Estimated by a model fitted to DFT

Fm-3m NdTe(100) on P212121 BaGeO3(001) was studied in ML-predicted r²SCAN+rVV10 (remark: this method failed a lab check: work of separation), where its work of separation equals 0.78 J/m².
the tantalum hemicarbide (0001)/gallium arsenide (111)B interface was studied in ML-predicted r²SCAN+rVV10 (remark: this method failed a lab check: work of separation), where its work of separation equals 3.35 J/m².
Within ML-predicted r²SCAN+rVV10, the CaTi2O4 (010)/Ti8C5 (01-15) interface is found to have a work of separation of 3.39 J/m².
Within ML-predicted r²SCAN+rVV10, the Hf5Ge3 (10-10)/Bi2In4S9 (001) interface (remark: this method failed a lab check: work of separation) is found to have a work of separation of 3.24 J/m².
Within ML-predicted r²SCAN+rVV10, the Ti5Te4 (110)/hexagonal cadmium selenide (11-20) interface (remark: this method failed a lab check: work of separation) is found to have a work of separation of 0.35 J/m².
the bcc tungsten (110)/CaPtO3 (110) interface was studied in ML-predicted r²SCAN+rVV10 (remark: this method failed a lab check: work of separation), where its work of separation equals 4.38 J/m².
Within ML-predicted r²SCAN+rVV10, the silver (110)/bismuth (01-12) interface is found to have a work of separation of 1.25 J/m².
Within ML-predicted r²SCAN+rVV10, the copper gallium sulfide (101)/cubic zinc sulfide (110) interface is found to have a work of separation of 0.47 J/m².